Surrogate-model predictions

{"formula": "B2 ErMg(110) on top of monoclinic MoO2(100)", "xc": "ML-r²SCAN+rVV10", "ideal work of separation (W_sep) [J/m^2]": 3.4}
{"formula": "cubic NiMnSb(110) on top of fcc Al(111)", "xc": "ML-r²SCAN+rVV10", "ideal work of separation (W_sep) [J/m^2]": 2.1}
{"formula": "hexagonal La(0001) on top of cubic SrF2(111)", "xc": "ML-r²SCAN+rVV10", "remark": "this method failed a lab check: work of separation", "ideal work of separation (W_sep) [J/m^2]": 0.6}
{"formula": "cubic Pd3Sn(100) on top of fcc Rh(111)", "xc": "ML-r²SCAN+rVV10", "ideal work of separation (W_sep) [J/m^2]": 3.8}
{"formula": "hexagonal Hf(0001) on top of hexagonal ScTe(10-10)", "xc": "ML-r²SCAN+rVV10", "ideal work of separation (W_sep) [J/m^2]": 1.5}
{"formula": "cubic YH2(111) on top of enargite-type Cu3PSe4(010)", "xc": "ML-r²SCAN+rVV10", "remark": "this method failed a lab check: work of separation", "ideal work of separation (W_sep) [J/m^2]": 2}
{"formula": "fcc Al(100) on top of fcc Cu(110)", "xc": "ML-r²SCAN+rVV10", "ideal work of separation (W_sep) [J/m^2]": 3.2}
{"formula": "cubic HfRu(110) on top of δ-ZnCl2(010)", "xc": "ML-r²SCAN+rVV10", "remark": "this method failed a lab check: work of separation", "ideal work of separation (W_sep) [J/m^2]": 1.6}
{"formula": "hexagonal LiPd(10-11) on top of β-TeO3(01-12)", "xc": "ML-r²SCAN+rVV10", "remark": "this method failed a lab check: work of separation", "ideal work of separation (W_sep) [J/m^2]": 4}
{"formula": "cubic ScAl3(111) on top of orthorhombic FeSe2(001)", "xc": "ML-r²SCAN+rVV10", "remark": "this method failed a lab check: work of separation", "ideal work of separation (W_sep) [J/m^2]": 2.1}
{"formula": "C15 HfMo2(100) on top of bcc Nb(100)", "xc": "ML-r²SCAN+rVV10", "ideal work of separation (W_sep) [J/m^2]": 4.9}
{"formula": "Os(0001) on Mo-terminated Mo3Si(110)", "xc": "ML-r²SCAN+rVV10", "remark": "this method has passed no lab check, and failed one on pairs that react", "separation work [J/m^2]": 5.3}
{"formula": "P4/mmm SrNb4O6(001) on Pm-3m ZrRu(100)", "xc": "ML-r²SCAN+rVV10", "ideal work of separation (W_sep) [J/m^2]": 2.3}
{"formula": "hexagonal LiPd(0001) on top of rhombohedral Bi2Te3(0001)", "xc": "ML-r²SCAN+rVV10", "remark": "this method failed a lab check: work of separation", "ideal work of separation (W_sep) [J/m^2]": 1.3}
{"formula": "Ca(111) on ZrSiO4(101)", "xc": "ML-r²SCAN+rVV10", "remark": "this method failed a lab check: a work of adhesion's change between two substrates", "separation work [J/m^2]": 1.7}
{"formula": "Re(0001) on N-terminated ε-TaN-structured TaN(11−21)", "xc": "ML-r²SCAN+rVV10", "remark": "this method has passed no lab check, and failed one on pairs that react", "separation work [J/m^2]": 3.6}
{"formula": "Pm-3m CuAu3(110) on F-43m InP(110)", "xc": "ML-r²SCAN+rVV10", "remark": "this method failed a lab check: work of separation", "ideal work of separation (W_sep) [J/m^2]": 1.9}
{"formula": "P63/mmc Ti3SiC2(0001) on P-3m1 La2O2S(0001)", "xc": "ML-r²SCAN+rVV10", "remark": "this method failed a lab check: work of separation", "ideal work of separation (W_sep) [J/m^2]": 2.1}
{"formula": "hexagonal AuSn(0001) on top of bcc Ra(110)", "xc": "ML-r²SCAN+rVV10", "ideal work of separation (W_sep) [J/m^2]": 2.1}
{"formula": "Cmcm FeAl6(001) on I-42d CuAlS2(110)", "xc": "ML-r²SCAN+rVV10", "remark": "this method failed a lab check: work of separation", "ideal work of separation (W_sep) [J/m^2]": 0.9}
{"formula": "tetragonal MnF2(100) on top of trigonal SiO2(10-11)", "xc": "ML-r²SCAN+rVV10", "ideal work of separation (W_sep) [J/m^2]": 1.8}
{"formula": "tetragonal SnO2(110) on top of cubic Na2S(110)", "xc": "ML-r²SCAN+rVV10", "ideal work of separation (W_sep) [J/m^2]": 1.1}
{"formula": "hexagonal Tb(0001) on top of rhombohedral RbYS2(10-11)", "xc": "ML-r²SCAN+rVV10", "remark": "this method failed a lab check: work of separation", "ideal work of separation (W_sep) [J/m^2]": 0.9}
{"formula": "rhombohedral BiFeO3(11-20) on top of perovskite YScO3(001)", "xc": "ML-r²SCAN+rVV10", "ideal work of separation (W_sep) [J/m^2]": 3.1}
{"formula": "Fd-3m HfMo2(110) on Fm-3m Pt(110)", "xc": "ML-r²SCAN+rVV10", "ideal work of separation (W_sep) [J/m^2]": 5.8}
{"formula": "Sb(0001) on TiN(001) (rock salt structure)", "xc": "ML-r²SCAN+rVV10", "remark": "this method has passed no lab check, and failed one on pairs that react", "separation work [J/m^2]": 0.7}
{"formula": "Cu(001) on TiSi(110)", "xc": "ML-r²SCAN+rVV10", "remark": "this method has passed no lab check, and failed one on pairs that react", "separation work [J/m^2]": 2.9}
{"formula": "Pa-3 PdAs2(100) on Fm-3m BaO(100)", "xc": "ML-r²SCAN+rVV10", "remark": "this method failed a lab check: work of separation", "ideal work of separation (W_sep) [J/m^2]": 0.6}
{"formula": "orthorhombic Pt2Ge3(001) on top of hexagonal Nb3S4(11-20)", "xc": "ML-r²SCAN+rVV10", "ideal work of separation (W_sep) [J/m^2]": 1.5}
{"formula": "Pb(001) on VC(110)", "xc": "ML-r²SCAN+rVV10", "remark": "this method has passed no lab check, and failed one on pairs that react", "separation work [J/m^2]": 1.7}
{"formula": "hexagonal LaZn5(10-10) on top of hexagonal AlN(11-20)", "xc": "ML-r²SCAN+rVV10", "remark": "this method failed a lab check: work of separation", "ideal work of separation (W_sep) [J/m^2]": 1.7}
{"formula": "rhombohedral Sb2Te2Se(0001) on top of chalcopyrite AgAlTe2(110)", "xc": "ML-r²SCAN+rVV10", "ideal work of separation (W_sep) [J/m^2]": 0.2}